# Properties predicted by machine learning for possibly hypothetical materials

crystal & space group & system & method & remark & result \\
\hline
CoCu$_4$Ge$_2$S$_7$ & C2 & - & ML-r²SCAN+rVV10 & - & mean lattice thermal conductivity with one isotope of each element at 300 K by the Boltzmann equation in r2SCAN 8.4 W/(m K) \\
Ta (tantalum metal) & P6$_3$/mmc & Zn at infinite dilution & ML-r2SCAN & - & heat of solution from its element 0.14 eV \\
Cr$_3$Mn$_3$Gd$_8$Sb$_3$O$_{28}$ & P1 & - & ML-r²SCAN+U & - & hole mass 5.8 m_e \\
I41/amd TbVO4(100) on F-43m BAs(110) & - & - & ML-r²SCAN+rVV10 with HSE06 band edges & 4f levels left out & valence offset (film less substrate) -3.85 eV \\
LaVO$_4$ (lanthanum vanadate) & I4$_1$/amd & $\mathrm{Ti_{V}}$ & an ML model of the study of a defect (r²SCAN, against HSE06's band edges) & further charges may be stable & defect's formation energy in mid-gap, under the growth that favours it 0.90 eV \\
Pd$_2$NiSr$_8$ & C2/m & - & ML-r²SCAN+rVV10 & - & predicted band gap 0.00 eV \\
Mn$_3$Cu$_3$Te$_8$ & R$\bar{3}$m & - & ML-r2SCAN & - & predicted band gap 0.00 eV \\
NiSbTe & P2$_1$3 & neutral $\mathrm{V_{Ni}}$, Ni-rich & ML-r2SCAN & - & formation energy 1.06 eV \\